Machine-learning estimates, not calculations

Calculations on AgMg(110) on N-ended MoN(11−20) (δ-MoN structure) with surrogate r²SCAN+rVV10 (remark: this method has passed no lab check, and failed one on pairs that react) yield a work of interfacial separation per unit area of 1.57 J/m^2.